Formula & Symmetry & Case & Theory & Remark & Result \\
\hline
Ag3In2Sr & P6/mmm, #191 & (21-32)-oriented surface & ML-r2SCAN+rVV10 & - & surface energy 0.9 J m⁻² \\
BiScO3–BaxPb1−xTiO3 (x = 0.5) heterointerface grown on LaScO3(001) & - & - & an ML model of a dielectric-dependent hybrid+SOC & this method failed a lab check & valence-band edge of BiScO3 above that of Ba0.5Pb0.5TiO3 0.0 eV \\
CaNb3Te6 & P6_3/mcm, #193 & - & ML-DFT-r2SCAN & - & Drude plasma frequency 1.7 eV \\
PPrSe & Pnma, #62 & - & ML-DFT-r2SCAN & - & hole eff. mass 0.8 m_0 \\